According to ML-r²SCAN, ordered Hf₀.₈₇₅Ti₀.₁₂₅O₂ [F4̄3m, no. 216] has a predicted bandgap energy of 3.88 eV.